Approximate values from a learned model (not calculations):

## monoclinic Ba1 Pd2 S4 (space group P21/m, No. 11), S-site N
ML-r²SCAN with HSE06 band edges results
remark: further charges may be stable
transition level above valence band (0/-1): 1.7 eV